Neural-network predictions (not calculations)

Bi in Pd at 650 K by ML-DFT (r2SCAN) => free energy of segregation to grain boundaries -0.40 eV
Pd(In) alloy at 600 K by ML-DFT (r2SCAN) => free energy of segregation to grain boundaries -0.10 eV
Ni(Tc) alloy at 500 K by ML-DFT (r2SCAN) => free energy of segregation to grain boundaries -0.22 eV
Ti(Y) alloy at 650 K by ML-DFT (r2SCAN) => free energy of segregation to grain boundaries -0.26 eV
Co(Br) alloy at 650 K by ML-DFT (r2SCAN) => free energy of segregation to grain boundaries -1.21 eV
Al host with Cl solute at T = 800 K by ML-DFT (r2SCAN) => free energy of segregation to grain boundaries -1.39 eV
Ru(La) alloy at 500 K by ML-DFT (r2SCAN) => free energy of segregation to grain boundaries -1.62 eV
Al(Sc) alloy at 800 K by ML-DFT (r2SCAN) => free energy of segregation to grain boundaries -0.36 eV
Al(P) alloy at 850 K by ML-DFT (r2SCAN) => free energy of segregation to grain boundaries -0.56 eV
O in Al at 650 K by ML-DFT (r2SCAN) => free energy of segregation to grain boundaries -0.31 eV
Ag(Se) alloy at 600 K by ML-DFT (r2SCAN) => free energy of segregation to grain boundaries -0.32 eV
Au(Mn) alloy at 400 K by ML-DFT (r2SCAN) => free energy of segregation to grain boundaries -0.05 eV
Tl in Mo at 500 K by ML-DFT (r2SCAN) => free energy of segregation to grain boundaries -1.38 eV
H in Pt at 650 K by ML-DFT (r2SCAN) => free energy of segregation to grain boundaries -0.13 eV
Au in Cu at 700 K by ML-DFT (r2SCAN) => free energy of segregation to grain boundaries -0.32 eV
Rh(Pt) alloy at 550 K by ML-DFT (r2SCAN) => free energy of segregation to grain boundaries -0.22 eV